All results below come from a machine-learned surrogate that estimates what the named method would give; none is a calculation or measurement. Some random noise has been added.

Next is the gold-carbon pair (Au(Si)–Cᵢ) in diamond cubic silicon (Fd3̄m, no. 227), where ML-DFT-HSE06 puts the binding energy (positive if they attract) (between neutral defects) at 1.1 eV.
System: Nb_i-Fe_i in zinc-blende ZnS (F-43m); functional: ML-DFT-HSE06; binding energy of the complex (energy released on pairing) for neutral defects: 2.8 eV.
Estimated segregation energy (final minus initial energy as the dopant leaves the semiconductor interior for the best interface site) for germanium on a host lattice site where Ni$_{3}$B meets Si(110) (remark: an idealized interface) (ML-DFT-r2SCAN): 0.3 eV.
The short answer is that the ML-DFT-HSE06 complex binding energy for neutral defects (positive = bound) for interstitial molybdenum complexed with a titanium substitutional in Si is 2.0 eV.
Next is interstitial Pt adjacent to P on the O site (Pt_i–P_O) in corundum (alumina), where ML-DFT-HSE06 puts the binding energy E_b (positive = bound) for neutral pair from neutral constituents at 6.44 eV.
For a single sulfur interstitial located at the Si(001)/a-Ta$_{0.7}$La$_{0.3}$O$_{2.2}$ boundary (remark: an idealized interface; a learned potential made the glass), ML-DFT-r2SCAN gives the energy of segregation (dopant at the optimal interface site minus dopant in the semiconductor) as -1.6 eV.
For reference, the ML-DFT-r2SCAN solute segregation energy (energy with the dopant at its preferred interface site less that with it in the semiconductor) for the Be (hcp)/Ge(110) interface with interstitial molybdenum (remark: an idealized interface) is about -3.12 eV.
When a defect pair of Be at a substitutional site and Nb at a substitutional site (Be$_{Ge}$–Nb$_{Ge}$) in diamond-cubic germanium (Fd-3m, No. 227) is treated with ML-DFT-HSE06, the binding energy (positive if they attract) (between neutral defects) is 1.3 eV.
ML-DFT-HSE06 E_b (positive = bound) for neutral pair from neutral constituents for the complex formed by an indium-for-germanium substitution and a nitrogen-for-germanium substitution (InGe–NGe) in zincblende Si0.5Ge0.5 (an ordered alloy): 1.2 eV.
The segregation energy per dopant atom for an extra zinc atom between lattice sites at the boundary between Ge(111) and a film of Sr (remark: an idealized interface), according to ML-DFT-r2SCAN, is -0.86 eV.
